## Y2SrS4 in Fd-3m
ML-HSE06 results
ion-clamped dielectric constant: 4.43

## SnMnMgYO6 in Pc
ML-r2SCAN+U and HSE06 results
ion-clamped dielectric constant: 4.21